At the ML-DD-r²SCANH with spin-orbit coupling level, Zn2TiO4 [P4322, No. 95] shows a predicted electronic band gap of 4.90 eV. According to ML-r2SCAN meta-GGA, the (10-11) surface of Ga15Al16Ge2Sb31 [R3m] has a γ_surf of 0.73 J m⁻². According to ML-GGA-PBEsol, ScFeGe [P-62m, No. 189] has a bulk resistivity at room temperature of 143 μΩ·cm. At the ML-r2SCAN meta-GGA level, CsH2AsO4 [Fdd2, No. 43] shows an electron effective mass m* of 0.51 mₑ. According to ML-r2SCAN meta-GGA, a-Ni77Ti7B16 (at.%) (remark: a learned potential made the glass; the modulus is about 15% above a fully relaxed glass's) has a Young's modulus (Y) of 133 GPa. According to ML-r2SCAN meta-GGA, TaNb2N5 [Cmcm] has a low-frequency dielectric constant of 46.3. According to ML-r²SCAN+rVV10, C12H18Cu4I4N4 [P-1, No. 2] has a predicted electronic band gap of 1.81 eV. According to ML-r²SCAN with HSE06's shift, melt-quenched amorphous HfO2–La2O3–ZrO2 (66.3 mol% HfO2, 22.7 mol% La2O3, 11 mol% ZrO2) (remark: a learned potential made the glass; this method failed a lab check) has a predicted Tauc gap energy E_T of 5.40 eV. At the ML-r²SCAN+rVV10 level, a Ti2N(01-12) slab [R-3m, No. 166] shows a γ_surf of 2.35 J m⁻². According to ML-HSE06 with spin–orbit coupling, the interface of InP with GaSb0.9375As0.0625, strained to ZnTe (001) (remark: this method failed a lab check) has a conduction-band edge of GaAs0.0625Sb0.9375 above that of InP of 0.39 eV. At the ML-r2SCAN meta-GGA level, the (100) surface of V2Pd8Sb [C2/m] shows an electron work function of 4.58 eV. According to ML-r2SCAN meta-GGA, Sc5Nb2Ag3O14 [Cc, No. 9] has an average LTC at 300 K excluding isotope scattering, from r2SCAN Boltzmann transport calculations of 1.60 W/mK. At the ML-r²SCAN+rVV10 level, a ZrNbSe4(11-3) slab [C2/m, No. 12] shows a γ_surf of 0.35 J m⁻². According to ML-r²SCAN+rVV10, a CdSb2Se4(310) slab [C2/m, No. 12] has a γ_surf of 0.31 J m⁻². At the ML-r²SCAN+rVV10 with HSE06 band edges level, Ni(100)/ZrS2 monolayer (remark: this method failed a lab check) shows a Φ_Bn of 0.54 eV. According to an ML model of a learned potential, melt-quenched amorphous Y0.49Te0.48Ti0.03O0.91N0.56 has a mass per unit volume of 5.03 g/cm^3. According to ML-r2SCAN meta-GGA, a dilute Zr impurity in A15 W has a solution energy relative to the elemental solute of 0.54 eV. According to ML-r²SCAN+rVV10, amorphous Ta40La36Nb24 oxide (remark: a learned potential made the glass) has a Young's modulus (Y) of 81 GPa. At the ML-r2SCAN meta-GGA level, AuHf on amorphous ZrO2 (remark: a learned potential made the glass; this method failed a lab check) shows an effective gate work function φ_m,eff of 3.73 eV. According to an ML model of a dielectric-dependent hybrid with spin–orbit coupling, the interface of β-Ga0.75Al1.25O3 with β-Ga1.5Al0.5O3, strained to β-AlGaO3 (010) (remark: this method failed a lab check) has a valence-band edge of β-Al1.25Ga0.75O3 above that of β-Al0.5Ga1.5O3 of -0.15 eV. At the ML-r2SCAN meta-GGA level, melt-quenched amorphous Si0.68Nb0.32O1.17N0.66 (remark: a learned potential made the glass) shows a static relative permittivity of 9.9. According to ML-r2SCAN meta-GGA, a Rb3SbS3(210) slab [P213, No. 198] has a γ_surf of 0.27 J m⁻². At the ML-r2SCAN meta-GGA level, a SiB2Os2Ru4(110) slab [Cm, No. 8] shows an electron work function of 4.93 eV. According to ML-r2SCAN meta-GGA, Al2MoO5 [P21/c] has a formation energy from the elements of -2.81 eV/atom.